Surrogate-model predictions

{"compound": "diamond cubic Si", "space_group": "Fd-3m, No. 227", "system": "substitutional Sb atom complexed with vanadium at an interstitial site", "method": "ML-predicted HSE", "binding energy Eb (Sb_Si⁺ + vanadium_i⁰ -> (Sb_Si-vanadium_i)⁺, isolated defects minus complex) [eV]": 0.15}
{"compound": "CdTe", "system": "Cu substituting Cd and migrating via a Cd vacancy in charge state -1, zinc-blende", "method": "surrogate r2SCAN", "diffusion barrier [eV]": 1.51}